Estimates from a network trained on simulations for materials that may not exist (not first-principles results):

We ran ML-r2SCAN on CuMn$_4$O$_5$ [C2/m] and found that its valence-band hole effective mass is 1.95 m_e.
When In0.1875Al0.8125Sb/InP on InP(001) is calculated with ML-HSE06 with spin–orbit coupling (remark: this method failed a lab check), the electron barrier from In$_{0.1875}$Al$_{0.8125}$Sb into InP is -0.53 eV.
When diffusion of interstitial Ni in GaFe$_9$Ni$_6$ [I4$_1$22] (path: the easiest) is calculated with ML-r²SCAN on a learned potential's paths, the activation energy for migration is 0.33 eV.
We ran ML-r2SCAN on Sc$_6$InGaN$_8$ [P6$_3$/mmc] and found that its formation energy from the elements is -1.61 eV/atom.
When Si$_{0.74}$Hf$_{0.26}$O$_{1.381}$N$_{0.413}$ glass is calculated with ML-r²SCAN+rVV10 (remark: a learned potential made the glass), the Young's modulus of elasticity is 107 GPa.
When β-Al$_{0.5}$Ga$_{1.5}$O$_3$/β-In$_{0.5}$Ga$_{1.5}$O$_3$ on β-Ga$_2$O$_3$(001) is calculated with an ML model of a dielectric-dependent hybrid with spin–orbit coupling (remark: this method failed a lab check), the hole barrier from β-Al$_{0.5}$Ga$_{1.5}$O$_3$ into β-In$_{0.5}$Ga$_{1.5}$O$_3$ is -0.10 eV.
When the PaZr$_2$ (11$\bar{2}$2) surface [P$\bar{6}$m2] is calculated with ML-r²SCAN+rVV10, the surface energy σ is 1.98 J m⁻².
When the NaZn$_2$(BO$_3$)Br$_2$ (0001) surface [R32] is calculated with ML-r2SCAN, the VBM depth below vacuum is 7.12 eV.